Machine-learning estimates, not calculations

* 4H-SiC, nearest-neighbor pair of a N interstitial and O substituting for Si: ML-HSE06 (remark: shallow levels aren't counted) transition level above valence band (0/-1) 2.4 eV
* monoclinic HfO2, Mg replacing a Hf atom beside Be in place of one Hf atom: ML-HSE06 (remark: shallow levels aren't counted) -2/-4 thermodynamic level (from VBM) 2.2 eV
* beta-Ga2O3 [C2/m], nearest-neighbour pair of a single Cu interstitial and Sn substituting for Ga: ML-predicted HSE06 energy gain upon Sn_Ga(+1) + Cu_i(+2) → Sn_Ga–Cu_i(+3) -0.85 eV
* wurtzite AlN, Si at a site normally held by Al and a single Mn interstitial on neighbouring sites: ML-estimated HSE06 binding energy for E_F pinned at the valence band's top -1.77 eV